Approximate values from a learned model

* tetragonal La2CoCu4O10 (I41/a): ML-r2SCAN+U hole eff. mass 7.3 m₀
* monoclinic Cu4O(PO4)2 (P21/c): ML-r2SCAN hole eff. mass 13.3 m₀
* orthorhombic Zn3Te2S (Cmc21): ML-r2SCAN hole eff. mass 0.63 m₀
* monoclinic Sc2Ge(P2O7)2 (C2/c): ML-r2SCAN+U hole eff. mass 6.9 m₀
* monoclinic Ba4Li2Ca4Al2Se3S9 (Cm): ML-r2SCAN+rVV10 hole eff. mass 1.23 m₀
* hexagonal SrLa4ON4 (P63/mmc): ML-r2SCAN hole eff. mass 1.11 m₀
* orthorhombic K2NaAlP2 (Ibam): ML-r2SCAN+rVV10 hole eff. mass 1.65 m₀
* trigonal CsFe3(SeO3)2H6 (P-3m1): ML-r2SCAN+U hole eff. mass 2.72 m₀
* trigonal Li2ThSb2 (P-3m1): ML-r2SCAN+rVV10 hole eff. mass 0.54 m₀
* monoclinic PmScSiO5 (Pm): ML-r2SCAN+rVV10 hole eff. mass 2.57 m₀
* MgGa2TiO6 (P63mc): ML-r2SCAN hole eff. mass 3.5 m₀
* Li4In12TeS7 (P1): ML-r2SCAN hole eff. mass 0.69 m₀